Compound & Space group & System & Method & Formation enthalpy [eV] \\
\hline
MgThO3 & Pnma & neutral O vacancy, O-rich & ML-r²SCAN & 7.01 \\